At the ML-r²SCAN level, NpTl3 (Pm-3m) shows a rms Fermi velocity of 6.26 ×10⁵ m/s.
At the ML-r²SCAN level, Ba3SrFe8 (P3m1) shows a rms Fermi velocity of 2.11 ×10⁵ m/s.
At the ML-r²SCAN level, Sc2Fe5Ir6Ru2Se3 (Cm) shows a rms Fermi velocity of 2.41 ×10⁵ m/s.
According to ML-r²SCAN, Ti4PtGe (I422) has a rms Fermi velocity of 1.98 ×10⁵ m/s.
At the ML-r²SCAN level, AlZrCr (P4/nmm) shows a rms Fermi velocity of 3.15 ×10⁵ m/s.
At the ML-r²SCAN level, V4MoIr5 (P4/mmm) shows a rms Fermi velocity of 4.94 ×10⁵ m/s.
According to ML-r²SCAN, Ti2MoCrB8 (R3m) has a rms Fermi velocity of 4.01 ×10⁵ m/s.
At the ML-r²SCAN level, Cr4Rh2Ru3 (C2/m) shows a rms Fermi velocity of 2.38 ×10⁵ m/s.